Within ML-r²SCAN+rVV10 with HSE06 band edges, a nitrogen dopant on a sulfur site in HfS2 (P-3m1) (remark: further charges may be stable) is found to have an acceptor ionization energy (-1/0) of 0.01 eV.
Within ML-HSE06, a lead dopant on a bismuth site in Bi2Se3 (R-3m) (remark: further charges may be stable) is found to have an acceptor ionization energy (-1/0) of 0.00 eV.